Machine-learning estimates, not calculations

According to estimated hybrid DFT (HSE06), Ga-site Sn adjacent to Ga-site W in zincblende gallium arsenide (remark: shallow levels aren't counted) has a transition level above valence band (+1/0) of 1.03 eV. According to ML-estimated hybrid DFT (HSE06), B on Hf's site next to Ba on Hf's site in monoclinic HfO2 [P21/c] (remark: shallow levels aren't counted) has a transition level above valence band (0/-1) of 0.9 eV.